A fitted model's guesses for materials that may not exist

C₂₈H₁₆Ag₂FeN₁₂ (P1̄) / ML-HSE06 hybrid DFT / estimated band gap in the presence of spin-orbit coupling 2.74 eV
BaNd4Se6 (Cmcm) / ML-r2SCAN+rVV10 / real relative permittivity (n² − k²) at 633 nm 3.6
SrZnCo₃NiF₁₂ (P2/m), (011)-oriented surface, from the bulk band edges / ML-HSE06 hybrid DFT / electron affinity χ 2.68 eV
NbP4S10Cl5 (P-1) / ML-r2SCAN+rVV10 / energy of the next conduction band above the lowest one 0.01 eV